Surrogate-model predictions

crystal, method, separation work [J/m2]
gallium arsenide (110) [F4̄3m]/lithium telluride (110) [Fm3̄m], ML-estimated r2SCAN+rVV10, 0.38